Estimates, from a fitted model

# ML-estimated minimum direct gap [eV]; ML-estimated thermal conductivity [W/mK]; ML-estimated volume per atom [Å³]
ZnBi2O4 (zinc bismuth oxide) 3.0, 1.6, 15.5
Cs2Se 3.1, 0.78, 44
ErAgS2 3.2, 1.1, 22
BeAs2 (beryllium arsenide) 1.6, 22, 19.0
FeGe4P4 1.0, 5.0, 17.5
In4FeH3O9 3.1, 4.4, 10.6
Ni0.77Cr0.23WO4 (nickel chromium tungsten oxide) 2.8, 3.4, 10.8
Pb0.5Sr0.5Ti0.99Mn0.01O3 3.5, 2.7, 12.2
TiSm2O5 (titanium samarium oxide) 4.7, 3.0, 14.2
RbMgI3 (rubidium magnesium iodide) [P63/mmc] 4.4, 0.52, 39
Pt2H6C6N9Cl [Pnma] 4.0, 2.6, 13.5
CsEuGeO4 2.6, 3.0, 17.4
Ge0.64Sn0.36S [Pnma] 1.4, 1.1, 22
Sn0.97In0.03Se (tin indium selenide) 1.0, 1.3, 27
AgCuInTe3 (silver copper indium telluride) 0.65, 0.8, 30
SrLa4Yb2S10 (strontium lanthanum ytterbium sulfide) 1.5, 1.1, 24